The numbers that follow are not calculations or measurements: all are machine-learned estimates of what the specified method would give. Some random noise has been added.

Density functional theory with ML-predicted HSE06 puts the binding energy (positive if they attract) (between neutral defects) for a lithium–magnesium defect pair (Liᵢ–Mg_Si) in silicon-I at 1.4 eV.
The ML-predicted HSE06 data give the binding energy (positive if they attract) (between neutral defects) for W on Si's site next to interstitial Cr in zinc-blende SiGe (F-43m, an ordered alloy) as 2.1 eV.
For a system consisting of C on Hf's site next to interstitial O in HfO2 (Pca21), the ML-predicted HSE06 binding energy for neutral defects (positive means attraction) is 0.3 eV.
The work of separation after relaxation for monoclinic tungsten trioxide-structured WO3(010) coated with Pt(001), with 7.2 Mn atoms per square nanometre at the boundary (remark: not checked against measurements), according to ML-predicted r2SCAN, is about 1.4 J m-2.
Note on Sb(0001)/fluorite-structured CoSi2(110) with 2.5 atoms of C per square nanometre between film and substrate (remark: not checked against measurements): interfacial work of separation with ML-predicted r2SCAN is about 0.9 J m-2.
